ML estimates for possibly hypothetical materials

[ML-DFT-r2SCAN] Hf₄ZnN₂Bi (space group P6̄m2, #187): elastic constant C33 = 239 GPa
[ML-DFT-r2SCAN] Lu₂ReN₂ (space group Pnma, #62): elastic constant C33 = 359 GPa
[ML-DFT-r2SCAN] BaAl2O4 (space group I422): elastic constant C33 = 180 GPa
[ML-r2SCAN+rVV10] BaAu₂SeFe₂S₂ (space group C2, #5): elastic constant C33 = 65 GPa
[ML-DFT-r2SCAN] Zr₄RhZn₂Al (space group P6₃mc, #186): elastic constant C33 = 189 GPa
[ML-r2SCAN+rVV10] Ga2SiTe5 (space group P212121): elastic constant C33 = 42 GPa
[ML-DFT-r2SCAN] SrAu₂(SeO₄)₄ (space group C2/c, #15): elastic constant C33 = 47 GPa
[ML-DFT-r2SCAN] Hf₆IrTe₂ (space group P6̄2m, #189): elastic constant C33 = 208 GPa
[ML-r2SCAN+rVV10] Zr₇BiSb₂Se₅O₁₄ (space group C2/m, #12): elastic constant C33 = 122 GPa
[ML-DFT-r2SCAN] Mg3Ir2Au3 (space group Pmmm): elastic constant C33 = 184 GPa
[ML-DFT-r2SCAN] CaNi₂Al₃ (space group Cmcm, #63): elastic constant C33 = 219 GPa
[ML-DFT-r2SCAN] La3Si4 (space group Immm): elastic constant C33 = 153 GPa
[ML-DFT-r2SCAN] Sc₃NiIr₂Al₃ (space group P6̄2m, #189): elastic constant C33 = 158 GPa
[ML-DFT-r2SCAN] Al2Cu5Pt14 (space group Fmm2): elastic constant C33 = 317 GPa
[ML-DFT-r2SCAN] MgPtF₆ (space group C2/c, #15): elastic constant C33 = 103 GPa
[ML-r2SCAN+rVV10 and r2SCAN] LaNaSe2 (space group P-421m): elastic constant C33 = 70 GPa